Predictions of a model fitted to DFT for real and hypothetical materials

| compound | symmetry | theory | result |
|---|---|---|---|
| Y₂RuO₅ | P6₃/mmc, no. 194 | ML-r²SCAN | electronic dielectric permittivity ε_el (r2SCAN meta-GGA) 5.64 |
| Co3MnO8 | R-3m | ML-r²SCAN+U and HSE06 | high-frequency dielectric constant ε_∞ 7.37 |